interface of In$_{0.625}$Ga$_{0.375}$As with Al$_{0.625}$Ga$_{0.375}$As$_{0.0625}$Sb$_{0.9375}$, strained to GaSb (001) | ML-HSE06 + spin-orbit coupling (remark: this method failed a lab check) | CBO (Al$_{0.625}$Ga$_{0.375}$As$_{0.0625}$Sb$_{0.9375}$ relative to In$_{0.625}$Ga$_{0.375}$As) 1.34 eV
tetragonal ZrTaSn in I4$_{1}$/a, no. 88 | ML-r2SCAN | predicted band-gap energy 0.00 eV
orthorhombic Sc$_{2}$SnO$_{5}$ in Pnma, no. 62, absolute temperature 300 K | ML-r2SCAN | κ$_{L}$ (isotopically pure) 2.22 W/m-K
monoclinic PaTaB$_{4}$As$_{2}$O$_{16}$ in P2$_{1}$/c, no. 14, absolute temperature 300 K | ML-r2SCAN | κ$_{L}$ (isotopically pure) 5.3 W/m-K
amorphous Si31Ge19S50 | ML-HSE06 (remark: a learned potential made the glass) | predicted bandgap energy with band tails omitted 2.47 eV
tetragonal PbZnGa$_{2}$N$_{4}$ in I$\bar{4}$2m, no. 121 | ML-r2SCAN | r2SCAN high-frequency relative permittivity 8.6
tetragonal PdY$_{8}$Ca$_{4}$ in I4/m, no. 87 | ML-r2SCAN | predicted band-gap energy 0.00 eV
cubic Ra$_{2}$CaRuO$_{6}$ in Fm$\bar{3}$m, no. 225 | ML-r2SCAN | predicted band-gap energy 0.00 eV
trigonal Y$_{4}$ZnSbBr$_{9}$ in P$\bar{3}$m1, no. 164 | ML-r2SCAN | formation energy -1.77 eV/atom
trigonal Rb$_{3}$As$_{5}$O$_{9}$ in P31m, no. 157 | ML-r2SCAN | bulk modulus 19.6 GPa
NbSn$_{2}$/CdTe(001) | ML-r2SCAN | specific interfacial energy 0.77 J m-2
amorphous Zr-Si-Ta-O-N (cation ratio Zr:Si:Ta = 66:20:14, N/(N+O) = 0.6) | ML-r2SCAN+rVV10 (remark: a learned potential made the glass) | Young modulus 150 GPa